Machine-learning estimates, not calculations

The Nb-on-Hf substitution directly beside the As-on-O substitution in hafnon, HfSiO4 was studied in ML-predicted HSE06 (remark: shallow levels aren't counted), where its transition level for -2/-3 relative to the VBM equals 7.05 eV.

Li at a site normally held by Al in the first coordination shell of Ga on the Al sublattice in α-Al2O3 was studied in ML-estimated HSE06 (remark: shallow levels aren't counted), where its -1/-2 ionization level above the VBM equals 1.5 eV.

Interstitial Fe next to interstitial N in monoclinic HfO2 was studied in ML-estimated HSE06 (remark: shallow levels aren't counted), where its ε(+6/+5) referenced to the valence band edge equals 0.37 eV.

A nearest-neighbor pair of a Ni atom at an interstitial site and Fe at a Si site in diamond cubic Si (space group Fd-3m) was studied in ML-HSE06 (remark: shallow levels aren't counted), where its ε(+1/0) referenced to the valence band edge equals 0.32 eV.

Interstitial vanadium adjacent to a substitutional P impurity at the Si site in zinc-blende SiGe (space group #216) (chemically ordered alloy) was studied in ML-predicted HSE06 hybrid DFT (remark: shallow levels aren't counted), where its (2+/1+) defect level above the top of the valence band equals 0.47 eV.

Within ML-predicted HSE06, a complex of a Nb atom occupying a Ga site and Sn at a Ga site in β-Ga2O3 (space group C2/m) (remark: shallow levels aren't counted) is found to have a transition level above valence band (+3/+2) of 2.46 eV.

A Te_O substitution next to a H_i interstitial in monoclinic ZrO2 was studied in ML-predicted HSE06 (remark: shallow levels aren't counted), where its position of the +7/+5 level above the VBM equals 0.51 eV.

Within ML-HSE06, the C_O-Ca_Sc pair in cubic Sc2O3 (remark: shallow levels aren't counted) is found to have a -2/-3 level relative to the VBM of 4.05 eV.

Within ML-HSE06, Mg on the B sublattice with Co at an interstitial site as its nearest neighbour in bulk hexagonal BN (remark: shallow levels aren't counted) is found to have a (+2/+1) level measured from the valence band maximum of 0.38 eV.

The Br_O-Ca_Ge complex in argutite (GeO2) was studied in ML-predicted HSE06 (remark: shallow levels aren't counted), where its energy of the +3/+1 transition above the valence band top equals 0.38 eV.

A single Cl interstitial in the first coordination shell of a single N vacancy in wurtzite GaN (space group P63mc) was studied in estimated HSE06 (remark: shallow levels aren't counted), where its location of ε(+1/0) above the valence band edge equals 2.09 eV.

Within estimated HSE06, the O_Ga substitutional defect adjacent to the Nb-on-In substitution in crystalline InGaZnO4, with Ga and Zn ordered in rows (remark: shallow levels aren't counted) is found to have a location of ε(+2/+1) above the valence band edge of 1.81 eV.

Au on C's site next to a vacancy of C in diamond was studied in estimated HSE06 (remark: shallow levels aren't counted), where its -1/-2 thermodynamic level (from VBM) equals 3.67 eV.

Cd in place of one Al atom paired with a Zn atom occupying an Al site in wurtzite AlN was studied in ML-predicted HSE06 (remark: shallow levels aren't counted), where its -1/-2 ionization level above the VBM equals 1.74 eV.

The B_Si-Mg_Si pair in 4H-SiC was studied in ML-predicted HSE06 (remark: shallow levels aren't counted), where its (-2/-3) level measured from the valence band maximum equals 1.99 eV.

The nearest-neighbour configuration of C at an interstitial site and Ba on the Ga sublattice in cubic GaAs was studied in ML-estimated HSE06 (remark: shallow levels aren't counted), where its position of the 0/-1 level above the VBM equals 0.65 eV.

A complex of Br on the O site and Li at an In site in cubic In2O3 was studied in ML-HSE06 (remark: shallow levels aren't counted), where its ε(+1/-1) above the valence band maximum equals 1.45 eV.

Within ML-HSE06, F on O's site next to interstitial Fe in rhombohedral LaAlO3 (remark: shallow levels aren't counted) is found to have an energy of the +2/+1 transition above the valence band top of 3.7 eV.

Within ML-estimated HSE06, a single Ge atom replacing Si immediately neighbouring substitutional Ca on the Si site in alpha-quartz SiO2 (remark: shallow levels aren't counted) is found to have a position of the -1/-2 level above the VBM of 3.2 eV.

Within ML-predicted HSE06, Hf occupying one W site in the first coordination shell of Se substituting for S in bulk 2H-WS2 (remark: shallow levels aren't counted) is found to have a transition level above valence band (-1/-2) of 0.6 eV.

Within ML-predicted HSE06, P on Zr's site next to Ti on Hf's site in Hf0.5Zr0.5O2 in hafnia's polar orthorhombic form, with Hf and Zr in alternate (001) planes (remark: shallow levels aren't counted) is found to have a ε(+2/+1) referenced to the valence band edge of 0.56 eV.

A complex of a F atom occupying an O site and Mg replacing a Si atom in orthorhombic Si2N2O was studied in ML-HSE06 (remark: shallow levels aren't counted), where its (+1/0) level measured from the valence band maximum equals 0.58 eV.

A nearest-neighbor pair of Mn replacing a Si atom and a K atom occupying a Zr site in zircon, ZrSiO4 was studied in ML-HSE06 (remark: shallow levels aren't counted), where its ε(0/-1) above the valence band maximum equals 1.5 eV.

Within ML-HSE06, the Fe_Mg-In_Mg complex in B1 MgO (remark: shallow levels aren't counted) is found to have a ε(0/-1) referenced to the valence band edge of 6.18 eV.

Within estimated HSE06, a nearest-neighbor pair of a Na interstitial and a Re_Ga substitution in zinc-blende GaP (space group F-43m) (remark: shallow levels aren't counted) is found to have a (+1/0) level measured from the valence band maximum of 1.47 eV.

P on B's site next to Si on B's site in cubic BAs was studied in surrogate HSE06 (remark: shallow levels aren't counted), where its transition level above valence band (+2/+1) equals 0.8 eV.